A fitted model's guesses for known or invented materials (not calculations).

Formula & Symmetry & Case & Method & Remark & E(0/+) - E$_{VBM}$ [eV] \\
\hline
Cd$_{2}$ZnTe$_{3}$ (cadmium zinc telluride) & No. 9 & Li$_{\mathrm{Cd}}$ & ML-r2SCAN+rVV10 with HSE06 band edges & further charges may be stable & 0.01 \\
Ba$_{3}$Al$_{3}$As$_{5}$ (barium aluminum arsenide) & No. 167 & Mo$_{\mathrm{As}}$ & ML-r2SCAN+rVV10 with HSE06 band edges & further charges may be stable & 0.58 \\
Ba2OTe & P4/nmm & I on O's site & ML-r2SCAN+rVV10 with HSE06 band edges & further charges may be stable & 2.60 \\
O2 Si1 & No. 154 & N$_{\mathrm{O}}$ & ML-PBE0 & further charges may be stable & 1.78 \\
RaMnO2 & P3121 & La on Ra's site & ML-HSE & further charges may be stable & 2.73 \\
Be1 Ga4 In2 Mg2 Te12 & No. 1 & Te$_{\mathrm{Mg}}$ & ML-r2SCAN+rVV10 with HSE06 band edges & further charges may be stable & 0.46 \\
Au$_{2}$InGaTe$_{4}$ (gold indium gallium telluride) & No. 146 & V$_{\mathrm{In}}$ & ML-r2SCAN with HSE06 band edges & further charges may be stable & 0.14 \\
Mg2 S1 Se1 & No. 156 & Ge$_{\mathrm{Mg}}$ & ML-HSE & further charges may be stable & 1.69 \\
ZnS (zinc sulfide) & No. 186 & Al$_{\mathrm{Zn}}$ & ML-HSE & further charges may be stable & 3.40 \\
KVWO$_{6}$ (potassium vanadium tungsten oxide) & No. 62 & F$_{\mathrm{O}}$ & ML-HSE & further charges may be stable & 2.85 \\
Li$_{2}$MgBr$_{4}$ (lithium magnesium bromide) & No. 65 & Se$_{\mathrm{Br}}$ & ML-r2SCAN with HSE06 band edges & further charges may be stable & 1.49 \\
AlAsSe3 & C2/m & Se vacancy & ML-r2SCAN+rVV10 with HSE06 band edges & further charges may be stable & 0.50 \\